Surrogate-model predictions

## Pm-3m TiIr3(110) on Fm-3m CoSi2(111)
surrogate r²SCAN+rVV10 results
work of separation (WoS): 4.5 J/m²

## F-43m YNiSb(110) on F-43m VFeSb(110)
surrogate r²SCAN+rVV10 results
work of separation (WoS): 2.31 J/m²

## LiTl(100) [Pm-3m]/Ca2Si(001) [Pnma] junction
surrogate r²SCAN+rVV10 results
remark: this method failed a lab check: work of separation
work of separation (WoS): 1.11 J/m²

## KYS2(10-14) [R-3m]/BaF2(110) [Fm-3m] junction
surrogate r²SCAN+rVV10 results
work of separation (WoS): 0.78 J/m²